Rough figures, taken from calculations and perturbed at random

With approximate HSE06, we obtain for substitutional C on the O site next to one Zr atom in place of a host Hf atom in monoclinic HfO2 a binding energy (positive if they attract) (C_O(+1) + Zr_Hf(0) → C_O–Zr_Hf(+1)) of 0.13 eV.